Estimated by a model fitted to DFT

crystal & functional & remark & interfacial work of separation [J/m^2] \\
\hline
P63/mmc Mg(0001) on Im-3m Ta(110) & ML-estimated r²SCAN+rVV10 & - & 2.8 \\
Ti$_{2}$C(100)/IrGe$_{4}$(10$\bar{1}$1) interface & ML-estimated r²SCAN+rVV10 & - & 2.8 \\
Yb(111)/Ti$_{5}$Se$_{4}$(100) interface & ML-estimated r²SCAN+rVV10 & - & 1.34 \\
P63/mcm Hf5Ge3(10-10) on Fm-3m Pd(111) & ML-estimated r²SCAN+rVV10 & - & 5.08 \\
Hf$_{3}$Al$_{3}$C$_{5}$(0001)/ZnO(0001)B interface & ML-estimated r²SCAN+rVV10 & this method failed a lab check: work of separation & 4.47 \\
Fd-3m YRh2(111) on Im-3m Ra(110) & ML-estimated r²SCAN+rVV10 & - & 1.7 \\
P63/mmc C(0001) on P-6m2 NbN(10-10) & ML-estimated r²SCAN+rVV10 & - & 0.47 \\
ZrB$_{12}$(100)/Ca$_{2}$Ge(001) interface & ML-estimated r²SCAN+rVV10 & this method failed a lab check: work of separation & 2.15 \\
TiW(111) [bcc (111)]/Mo$_{2}$GaC(0001) interface & ML-estimated r²SCAN+rVV10 & - & 5.1 \\
Ta(110) on NaF(110) (rock salt structure) & ML-estimated r²SCAN+rVV10 & this method failed a lab check: a work of adhesion's change between two substrates & 1.02 \\
Pt$_{3}$Ge$_{2}$(100)/Si(111) interface & ML-estimated r²SCAN+rVV10 & this method failed a lab check: work of separation & 3.2 \\
MgBe$_{2}$N$_{2}$(0001)/MgV$_{2}$O$_{6}$(10$\bar{1}$) interface & ML-estimated r²SCAN+rVV10 & - & 0.74 \\
AuZn(110)/NiSi$_{2}$(111) interface & ML-estimated r²SCAN+rVV10 & - & 2.21 \\
Al(110)/Ir$_{2}$P(111) interface & ML-estimated r²SCAN+rVV10 & - & 3.64 \\
Cr$_{5}$B$_{3}$(001)/Cu(100) interface & ML-estimated r²SCAN+rVV10 & - & 4.11 \\
Nb$_{6}$C$_{5}$(110)/NiSi$_{2}$(110) interface & ML-estimated r²SCAN+rVV10 & - & 2.76 \\
Ccce AuSn4(010) on Pmna PdP2O6(010) & ML-estimated r²SCAN+rVV10 & this method failed a lab check: work of separation & 0.63 \\
ScNi$_{2}$(111)/Sr$_{2}$PdO$_{3}$(001) interface & ML-estimated r²SCAN+rVV10 & this method failed a lab check: work of separation & 1.96 \\
LaSF(001)/cubic CdS(110) interface & ML-estimated r²SCAN+rVV10 & - & 0.73 \\
Ti(0001)/RhF$_{3}$(0001) interface & ML-estimated r²SCAN+rVV10 & this method failed a lab check: work of separation & 6.35 \\
Fm-3m Li2S(111) on P2/c YTaO4(010) & ML-estimated r²SCAN+rVV10 & - & 0.79 \\
Ag$_{3}$Sn(001)/TmTl(100) interface & ML-estimated r²SCAN+rVV10 & - & 2.34 \\
Fm-3m NbN(100) on I4/mmm MoSi2(101) & ML-estimated r²SCAN+rVV10 & - & 2.38 \\
hexagonal La(0001)/TaO$_{2}$(101) interface & ML-estimated r²SCAN+rVV10 & - & 2.13 \\